# Approximate values from a learned model for real and hypothetical materials (not simulated directly)

ML-r2SCAN run on monoclinic Be2Ge3O8 (space group P2_1/c) finished: electronic permittivity = 3.50
ML-HSE06 run on orthorhombic ordered GeTe0.5Se0.5S2Pb (space group Pmc2_1) finished: electronic permittivity = 8.1
ML-r2SCAN run on orthorhombic HgCs2S2 (space group Cmmm) finished: electronic permittivity by r2SCAN = 3.44
ML-r²SCAN and r²SCAN+rVV10 run on monoclinic LiSbF4 (space group P2_1/c) finished: electronic permittivity = 2.60
ML-HSE06 run on monoclinic Te2Mo3O12 (space group P2_1/c) finished: electronic permittivity = 4.72
ML-r2SCAN run on monoclinic Cu4NbBSe3S3 (space group Cc) finished: electronic permittivity = 7.48
ML-r2SCAN run on rhombohedral K2Ga2Si6HgSeS2 (space group R3) finished: electronic permittivity by r2SCAN = 8.6
ML-r2SCAN run on tetragonal CdNa4OF4 (space group P4_2/m) finished: electronic permittivity = 2.36
ML-HSE06 run on hexagonal WOS (space group P-6m2) finished: electronic permittivity = 8.7
ML-r²SCAN+U and HSE06 run on rhombohedral SrFe2O7B2 (space group R32) finished: electronic permittivity = 2.75
ML-r²SCAN+U and HSE06 run on Ga2MnO4 (space group P4122) finished: electronic permittivity = 3.82
ML-HSE06 run on monoclinic PdNa3F6 (space group P2_1/c) finished: electronic permittivity = 2.23
ML-r2SCAN run on RbLiAg2C2O6 (space group R-3m) finished: electronic permittivity by r2SCAN = 3.07
ML-r2SCAN run on monoclinic Bi9Mg4Gd3H4O20 (space group P2_1) finished: electronic permittivity by r2SCAN = 5.08
ML-r²SCANh run on monoclinic AlSb3O6 (space group Cc) finished: electronic permittivity = 3.96
ML-HSE06, on the structure from r²SCANh run on monoclinic Mo3SrO10 (space group P2_1/c) finished: electronic permittivity in HSE06 = 4.17
ML-r2SCAN run on rhombohedral Al11Rb6K3O2F38 (space group R-3m) finished: electronic permittivity by r2SCAN = 1.94
ML-r2SCAN run on tetragonal ordered Cs0.5Rb0.5BaZrNbO6 (space group P-4m2) finished: electronic permittivity by r2SCAN = 4.90
ML-r2SCAN run on rhombohedral AcRbO2 (space group R-3m) finished: electronic permittivity = 3.47
ML-r2SCAN run on Ag3SbS3 (space group P21/c) finished: electronic permittivity by r2SCAN = 8.1
ML-r²SCAN+U and HSE06 run on monoclinic Sb2NiMnO6 (space group P2_1/c) finished: electronic permittivity = 4.77
ML-HSE06 run on orthorhombic Ga2SiO5 (space group Pnma) finished: electronic permittivity = 3.10
ML-r2SCAN run on trigonal AlSiTe3 (space group P-31m) finished: electronic permittivity by r2SCAN = 9.5
ML-HSE06 run on tetragonal AgNa2P (space group I4mm) finished: electronic permittivity = 7.94
ML-r2SCAN run on hexagonal Y6Ca2RaO12 (space group P-6) finished: electronic permittivity by r2SCAN = 3.97
ML-HSE06 run on orthorhombic MnPb5Sb2O11 (space group Cmcm) finished: electronic permittivity = 5.01
ML-HSE06 run on tetragonal Ni2Ga3YGd2Se2O9 (space group I4/mmm) finished: electronic permittivity = 5.13
ML-HSE06 run on BaV2(P2O7)2 (space group Cm) finished: electronic permittivity = 2.88
ML-r2SCAN run on tetragonal SnGaLiSe4 (space group I-4) finished: electronic permittivity by r2SCAN = 6.11
ML-HSE06 run on orthorhombic HgZr4Ca3O12 (space group Pbam) finished: electronic permittivity = 4.23
ML-HSE06 run on tetragonal InS3 (space group P-42_1m) finished: electronic permittivity = 5.62
ML-r2SCAN run on monoclinic Sn4Mg4YB7N16 (space group C2) finished: electronic permittivity by r2SCAN = 4.72